Approximate values from a learned model (not simulated directly)

## a-Ge<sub>27</sub>S<sub>47</sub>Sb<sub>26</sub>
ML-r2SCAN+rVV10 results
remark: a learned potential made the glass
formation energy per atom: -0.14 eV atom⁻¹

## a-Si<sub>0.95</sub>C<sub>0.05</sub> (2.229 g/cc)
ML-r2SCAN+rVV10 results
remark: a learned potential made the glass
formation energy per atom: 0.29 eV atom⁻¹